ML-r2SCAN predicts that Y3NiGa8 (R3m) has a bulk modulus K of 84 GPa. ML-r2SCAN gives LaSe3Y (Cmcm) a directionally averaged lattice thermal conductivity κ_l at 300 K for a monoisotopic composition (Peierls–Boltzmann equation, r2SCAN) of 1.82 W/(m K). ML-r2SCAN+rVV10 on a learned potential's paths predicts that Cu migration by the vacancy mechanism in Cu4ZrTe4 (I-42m) (charge: 2, path: the easiest) has a migration barrier of 0.83 eV. ML-r2SCAN+rVV10 predicts that Zr3O(10-11) [R-3c] on a CdO(100) [Fm-3m] substrate, coincidence cell 2 (remark: this method failed a lab check) has a work of separation of 3.36 J m⁻².